Estimates from a network trained on simulations for known or invented materials (not simulated directly).

CaY3Ge2 (Pmc21, no. 26) by ML-DFT (r2SCAN) -> plasma frequency 1.5 eV
NbAuGa2 (P4/mmm, no. 123) by ML-DFT (r2SCAN) -> plasma frequency 5.1 eV
Ca3La2Ir2 (C2/m) by ML-DFT (r2SCAN) -> plasma frequency 2.3 eV
Ti20SiNi3Ir16 (I4mm, no. 107) by ML-DFT (r2SCAN) -> plasma frequency 2.5 eV
La2AgN4Si3 (P-4m2, no. 115) by ML-DFT (r2SCAN) -> plasma frequency 3.3 eV
GaSiTe4 (I-4, no. 82) by ML-r2SCAN+rVV10 -> plasma frequency 2.5 eV
Dy6Ni2Ga (P1) by ML-DFT (r2SCAN) -> plasma frequency 1.6 eV
La2Ni4AlGe3 (P-4m2, no. 115) by ML-DFT (r2SCAN) -> plasma frequency 4.0 eV
La3RhAg2 (Cmmm) by ML-DFT (r2SCAN) -> plasma frequency 3.8 eV
TaRu2Au (P4/mmm) by ML-DFT (r2SCAN) -> plasma frequency 5.1 eV
OAuMg2 (Pmmn, no. 59) by ML-DFT (r2SCAN) -> plasma frequency 5.2 eV
Sc2Au8Ga (Immm, no. 71) by ML-DFT (r2SCAN) -> plasma frequency 4.4 eV
Mg4Al8AgB2Pt3 (Pm) by ML-DFT (r2SCAN) -> plasma frequency 4.3 eV
Th2Ag2Ge3 (Cmcm, no. 63) by ML-DFT (r2SCAN) -> plasma frequency 2.1 eV
Ti3GaS4 (P31m, no. 157) by ML-DFT (r2SCAN) -> plasma frequency 2.7 eV
SrZn2InAl (I4mm) by ML-DFT (r2SCAN) -> plasma frequency 6.0 eV